README: all listed values are machine-learned estimates of what the stated method would give and should not be cited as calculations or measurements. Some random noise has been added.

ML-DFT (r2SCAN) | a substitutional N atom where Lu3Si5 meets Ge(110) (remark: an idealized interface) | segregation energy (final minus initial energy as the dopant leaves the semiconductor interior for the best interface site) | about -3.3 eV
For an extra Zr atom between lattice sites sitting between the NiZn film and the Si(001) surface (remark: an idealized interface), the ML-DFT (r2SCAN) segregation energy per dopant atom is about -2.47 eV.
In the ML-r2SCAN+rVV10 description of PbF2(110) (fluorite type) coated with Os(0001), with S at 4.1 atoms per nm² at the boundary (remark: this method failed a lab check: a work of adhesion's change between two substrates), the work of separation after relaxation is about 0.4 J m-2.
Q: What is the ML-r2SCAN+rVV10 relaxed interfacial work of separation for the Sb(0001)/Mo-terminated SrMoO3(001) (cubic perovskite type) junction incorporating 3.2 B atoms per square nanometre (remark: this method has passed no lab check, and failed one on pairs that react)? A: about 1.0 J m-2.
The segregation energy (best interface site versus semiconductor bulk, negative values favour pile-up) for one H atom in an interstitial position at the junction of Hf (hcp) and Si(001) (remark: an idealized interface), according to ML-DFT (r2SCAN), is -2.0 eV.
In the ML-hybrid DFT (HSE06) description of the defect in diamond cubic Si made by adding the Au interstitial to the SbV cluster, the capture energy (drop in energy on adding one neutral interstitial to the neutral cluster) is 5.22 eV.
